Estimated by a model fitted to DFT

ML-predicted r²SCAN+rVV10 run on Pnma ZrGe(110) on F-43m CdTe(110) (remark: this method failed a lab check: work of separation) finished: interfacial work of separation = 1.02 J m-2
ML-predicted r²SCAN+rVV10 run on cubic TaN(100) on a BaCl2(100) substrate (remark: this method failed a lab check: work of separation) finished: interfacial work of separation = 0.63 J m-2
ML-predicted r²SCAN+rVV10 run on P6/mmm ThNi2(0001) on P4132 Ta3Al2C(110) finished: interfacial work of separation = 5.03 J m-2
ML-predicted r²SCAN+rVV10 run on Cu3Al(100) on an Ar(110) substrate (remark: this method failed a lab check: work of separation) finished: interfacial work of separation = 0.17 J m-2
ML-predicted r²SCAN+rVV10 run on La4Ti3O12(10-14) on a Cu3NbS4(100) substrate finished: interfacial work of separation = 0.94 J m-2
ML-predicted r²SCAN+rVV10 run on IrGe4(10-10) on an AgTcO4(101) substrate (remark: this method failed a lab check: work of separation) finished: interfacial work of separation = 0.95 J m-2
ML-predicted r²SCAN+rVV10 run on HfIr3(111) on a MoSe2(0001) substrate (remark: this method failed a lab check: work of separation) finished: interfacial work of separation = 1.78 J m-2
ML-predicted r²SCAN+rVV10 run on F-43m ZnS(110) on Fdd2 Au2O3(110) finished: interfacial work of separation = 1.91 J m-2
ML-predicted r²SCAN+rVV10 run on YPO4(110) on an As2SO6(001) substrate finished: interfacial work of separation = 0.46 J m-2
ML-predicted r²SCAN+rVV10 run on Rb2PtC2(10-10) on a monoclinic BiVO4(010) substrate finished: interfacial work of separation = 0.67 J m-2
ML-predicted r²SCAN+rVV10 run on Pm-3m TiRu(111) on I4/mcm Cr5B3(112) finished: interfacial work of separation = 4.72 J m-2
ML-predicted r²SCAN+rVV10 run on TiIr3(111) on a V8N(100) substrate finished: interfacial work of separation = 5.89 J m-2
ML-predicted r²SCAN+rVV10 run on P63/mcm Ti5Si3(10-10) on Pm-3m TlCl(100) (remark: this method failed a lab check: work of separation) finished: interfacial work of separation = 1.03 J m-2
ML-predicted r²SCAN+rVV10 run on ScNi2(111) on a Nb3Ge(111) substrate finished: interfacial work of separation = 4.02 J m-2
ML-predicted r²SCAN+rVV10 run on K3As(0001) on a SrZnO2(001) substrate finished: interfacial work of separation = 0.52 J m-2
ML-predicted r²SCAN+rVV10 run on Pnma CaSnO3(001) on P-4m2 Ga2AsP(112) [zincblende (110)] finished: interfacial work of separation = 1.39 J m-2
ML-predicted r²SCAN+rVV10 run on NbGa3(001) on a NiGe(001) substrate finished: interfacial work of separation = 2.49 J m-2
ML-predicted r²SCAN+rVV10 run on Ti3B4(001) on a PbTe(110) substrate (remark: this method failed a lab check: work of separation) finished: interfacial work of separation = 1.5 J m-2
ML-predicted r²SCAN+rVV10 run on Cu2WS4(001) on a Rb3AuO(100) substrate finished: interfacial work of separation = 0.44 J m-2
ML-predicted r²SCAN+rVV10 run on ZrTe2(0001) on a ScAl3(100) substrate finished: interfacial work of separation = 0.85 J m-2
ML-predicted r²SCAN+rVV10 run on ZnSe(100) on a CaCN2(01-12) substrate finished: interfacial work of separation = 0.7 J m-2
ML-predicted r²SCAN+rVV10 run on HfGe2(001) on a TaRu(111) substrate finished: interfacial work of separation = 3.73 J m-2
ML-predicted r²SCAN+rVV10 run on Ti2N(210) on a Pt6Si5(001) substrate finished: interfacial work of separation = 4.03 J m-2
ML-predicted r²SCAN+rVV10 run on P63/mcm Hf5Si3(10-10) on Pnma SrNbO3(010) finished: interfacial work of separation = 2.6 J m-2
ML-predicted r²SCAN+rVV10 run on Ti2C(100) on a cubic SrZrO3(110) substrate (remark: this method failed a lab check: work of separation) finished: interfacial work of separation = 2.36 J m-2
ML-predicted r²SCAN+rVV10 run on FeRh(111) on a tetragonal HfO2(001) substrate (remark: this method failed a lab check: work of separation) finished: interfacial work of separation = 1.7 J m-2
ML-predicted r²SCAN+rVV10 run on Pa-3 MgTe2(110) on Fd-3m MgAl2O4(110) finished: interfacial work of separation = 0.92 J m-2
ML-predicted r²SCAN+rVV10 run on Ti2N(110) on a Hf(10-11) substrate finished: interfacial work of separation = 3.69 J m-2
ML-predicted r²SCAN+rVV10 run on P-6m2 MoC(11-20) on I4/mmm WSi2(101) finished: interfacial work of separation = 3.4 J m-2
ML-predicted r²SCAN+rVV10 run on HfN(100) on a TaB2(10-12) substrate finished: interfacial work of separation = 4.15 J m-2
ML-predicted r²SCAN+rVV10 run on Fd-3m LuRh2(111) on Pmmn Ag3Sn(100) finished: interfacial work of separation = 2.94 J m-2
ML-predicted r²SCAN+rVV10 run on TiB2(10-12) on a TaN(11-20) [P-62m] substrate finished: interfacial work of separation = 3.24 J m-2